Calculated results with some random noise added

compound & symmetry & case & theory & remark & result \\
\hline
monoclinic HfO2 & - & first-neighbour pair formed by Ti at a site normally held by Hf and a single N interstitial & approximate HSE06 & a lower state of Ti_Hf–N_i(-4) may be missing; Ti_Hf–N_i can rearrange into a lower defect; N_i(-3) can rearrange into a lower defect; the host may rearrange around N_i(-3); N_i can rearrange into a lower defect & binding energy (positive if they attract) (Ti_Hf(-1) + N_i(-3) → Ti_Hf–N_i(-4)) 0.04 eV \\
β-Si3N4 & - & Ge on Si's site next to Si on N's site & approximate HSE06 & Ge_Si–Si_N(+1) can rearrange into a lower defect; the host may rearrange around Ge_Si–Si_N(+1); Ge_Si–Si_N can rearrange into a lower defect & pair binding energy (Ge_Si(0) + Si_N(+1) → Ge_Si–Si_N(+1)) 0.62 eV \\
monoclinic ZrO2 & P21/c & Ga_Zr substitutional defect next to one Mg atom in place of a host Zr atom & approximate HSE06 & the host may rearrange around Ga_Zr–Mg_Zr(-1) & reaction energy gain for Ga_Zr(-1) + Mg_Zr(0) → Ga_Zr–Mg_Zr(-1) 1.38 eV \\
α-quartz SiO2 & - & germanium on the silicon site paired with substitutional sulfur on the oxygen sublattice & approximate HSE06 & - & binding energy, neutral complex from neutral partners 0.35 eV \\
wurtzite GaN & - & Fe_Ga substitutional defect adjacent to the Ga interstitial & approximate HSE06 & Fe_Ga–Ga_i(+2) has rearranged away from the named sites & binding energy evaluated at mid-gap 3.11 eV \\
α-Al2O3 & R-3c & C-on-Al substitution with F occupying one O site as its nearest neighbour & approximate HSE06 & C_Al–F_O can rearrange into a lower defect & binding energy in the neutral charge state 3.87 eV \\
wurtzite AlN & P63mc & vacancy on the Al sublattice and Be on the Al sublattice side by side & approximate HSE06 & Be_Al–v_Al can rearrange into a lower defect; v_Al can rearrange into a lower defect & binding energy (positive if they attract) (Be_Al(-1) + v_Al(-2) → Be_Al–v_Al(-3)) -0.47 eV \\